# Neural-network predictions for real and hypothetical materials (not calculations)

* LiAg2In4 [P4/mmm, tetragonal]: ML-r2SCAN meta-GGA plasma frequency 6.96 eV
* HgAl2Te4 [Fd-3m]: ML-r²SCAN+rVV10 shear modulus 21.3 GPa
* Ti4V2In3N3 [C2/c, monoclinic]: ML-r2SCAN meta-GGA estimated band gap 0.00 eV
* Mn12SiP3 [P1, triclinic]: ML-r2SCAN meta-GGA estimated band gap 0.00 eV
* Ca3ZnSe4 [P4/mmm, tetragonal]: ML-HSEsol (remark: without LO-TO splitting) top optical phonon 240 cm-1
* TmAgTe2 [P3m1, trigonal], (11-20) face: ML-r²SCAN+rVV10 (remark: 4f levels left out) ionization energy 5.27 eV
* GaSb/Ga0.375Al0.625P heterostructure on a (001) GaAs0.5625P0.4375 substrate: ML-HSE06 with spin–orbit coupling (remark: this method failed a lab check) hole barrier from the first layer into the second 1.98 eV
* ML WSSe (S side down) in contact with Mo(110): ML-r²SCAN+rVV10 unrelaxed work of separation 1.61 J/m²
* tetragonal Mo3B2(110)/tetragonal Ba2HfS4(110): ML-r²SCAN+rVV10 with HSE06 band edges (remark: this method failed a lab check) electron barrier -0.48 eV
* AgCu3B [Pm-3m, cubic]: ML-PBEsol with spin–orbit coupling phonon-limited resistivity at 300 K 12.9 μΩ cm
* Mg2SeF6 [P4_2/mnm, tetragonal]: ML-r2SCAN meta-GGA mean electron mass 3.1 m_e
* Zr3Ti7O20 [Cmmm, orthorhombic]: ML-r2SCAN meta-GGA electronic permittivity 6.17